## orthorhombic NbI2Cl2 (Immm, orthorhombic)
ML-r²SCAN+rVV10 results
modulus of rigidity: 11.1 GPa